Machine-learning estimates, not calculations

Crystal & Space group & Case & Functional & Remark & Result \\
\hline
wurtzite AlN & P63mc & Lu on Al's site next to Ta on Al's site & ML-estimated HSE06 & - & E_b for (Lu(Al)-Ta(Al))^× from Lu(Al)^× + Ta(Al)^× (positive if bound) 0.44 eV \\
alpha-quartz silica & P3221 & F in an interstitial position paired with Cu in an interstitial position & surrogate HSE06 & - & E_b for neutral defects (positive if bound) 5.87 eV \\
zircon (ZrSiO4) & - & Nb substitutional on Zr paired with a Mo substitutional on Si & ML-estimated HSE06 & - & E_b for (Mo(Si)-Nb(Zr))^• from Mo(Si)^• + Nb(Zr)^× (positive if bound) 0.49 eV \\
rhombohedral LaAlO3 & R-3c & Ba on Al's site next to Hf on Al's site & ML-predicted HSE06 & - & E_b for (Ba(Al)-Hf(Al))^× from Ba(Al)′ + Hf(Al)^• (positive if bound) 0.25 eV \\
hexagonal gallium nitride & - & Mo substitutional on Ga paired with an Al substitutional on Ga & ML-HSE06 & shallow levels aren't counted & (2+/1+) CTL above the VBM 1.52 eV \\
zinc-blende silicon carbide & - & Cr in an interstitial position paired with a Ga substitutional on C & surrogate HSE06 & - & E_b for Fermi energy at the valence band edge (positive if bound) 0.62 eV \\
zinc-blende GaAs & F-43m & P on As's site next to W on Ga's site & surrogate HSE06 & - & E_b for (P(As)-W(Ga))′ from P(As)^× + W(Ga)′ (positive if bound) 0.28 eV \\
sinoite (disilicon dinitride oxide) & - & Ni in an interstitial position paired with a Cl substitutional on N & ML-HSE06 & - & E_b for (Cl(N)-Ni(i))^× from Cl(N)^× + Ni(i)^× (positive if bound) 0.97 eV \\